{"formula": "Si2HfIn", "sg": "Fm-3m, No. 225", "case": "interchange of one Si atom and one In atom, charge: 0", "xc": "ML-r²SCAN", "formation energy of a close antisite pair [eV]": 0.2}